Surrogate-model predictions

monoclinic ZrO2, Co interstitial beside substitutional Ba on the Zr sublattice / estimated HSE06 / binding energy, neutral complex from neutral partners: 4.65 eV
polar orthorhombic HfO2, Ca on Hf's site next to P on O's site / surrogate HSE06 / complex binding energy for total charge +5: 3.22 eV